| Crystal | Symmetry | Method | Largest principal plasma frequency [eV] |
|---|---|---|---|
| Zn-Mn-Au compound ZnMn2Au6 | #12 | ML-r2SCAN | 5.8 |
| Ca3Hf3CuPd9 | P4/mmm | ML-r2SCAN | 3.9 |
| zirconium selenide (ZrSe) | #109 | ML-r2SCAN | 0.7 |
| Ca-Mg-Ag-In compound CaMgAg4In2 | #38 | ML-r2SCAN | 6.0 |
| CaSc2Fe | P4/mmm | ML-r2SCAN | 3.4 |
| Sc-Pt-Zn compound Sc3Pt2Zn3 | #189 | ML-r2SCAN | 5.0 |
| Ca-Pt-Zn compound Ca2Pt2Zn | #147 | ML-r2SCAN | 4.1 |
| Sc-Ga-Cu-Pd compound Sc2GaCuPd2 | #2 | ML-r2SCAN | 4.1 |
| tantalum cobalt carbide (Ta4CoC3) | #194 | ML-r2SCAN | 2.9 |
| Mo-Mn-Ga compound MoMnGa | #123 | ML-r2SCAN | 3.9 |
| U-Pt-Sn compound UPtSn | #194 | ML-r2SCAN | 2.2 |
| Sc-Cr-Zn compound ScCr2Zn | #51 | ML-r2SCAN | 3.5 |